# Properties predicted by machine learning for possibly hypothetical materials

We ran ML-r2SCAN on the (001) facet of CeCdAsN in #129 (from the bulk band edges) and found that its ionization potential is 4.4 eV.
We ran ML-HSE06 on the (10-2) surface of Sc(SeO3)Cl in P21/m (from the bulk band edges) and found that its ionization potential is 8.5 eV.
We ran ML-r2SCAN+rVV10 on the (101) facet of PtGa₂SiS₆ in #81 (from the bulk band edges) and found that its ionization potential is 6.1 eV.
We ran ML-HSE06 on the (101) facet of dysprosium orthogallate in #62 (from the bulk band edges) (remark: 4f levels left out) and found that its ionization potential is 7.5 eV.
We ran ML-HSE06 on the (001) facet of Ni(AsF₆)₂ in #2 (from the bulk band edges) and found that its ionization potential is 11.9 eV.
When the (100) facet of NH₄RbMoS₄ in #82 (from the bulk band edges) is calculated with ML-r2SCAN+rVV10, the ionization potential is 5.9 eV.
We ran ML-HSE06 on the (010) facet of barium orthogermanate in #62 (from the bulk band edges) and found that its ionization potential is 6.7 eV.
We ran ML-HSE06 on the (01-18) facet of cerium ruthenium hydride (CeRuH₆) in #166 (from the bulk band edges) and found that its ionization potential is 5.6 eV.
We ran ML-r2SCAN on the (001) facet of palladium metaarsenate in #53 (from the bulk band edges) and found that its ionization potential is 7.7 eV.
We ran ML-HSE06 on the (20-25) facet of Bi₂GeTe₄ in #166 (from the bulk band edges) and found that its ionization potential is 4.9 eV.
We ran ML-r2SCAN on the (101) facet of rubidium tungstate in #62 (from the bulk band edges) and found that its ionization potential is 6.3 eV.
We ran ML-r2SCAN on the (001) surface of Ag2CoSiS4 in I-42m (from the bulk band edges) and found that its ionization potential is 5.0 eV.